A fitted model's guesses for real and hypothetical materials (not calculations)

We ran ML-r2SCAN+rVV10 on amorphous Fe59Y41 oxide (remark: a learned potential made the glass) and found that its formation energy is -2.91 eV/atom.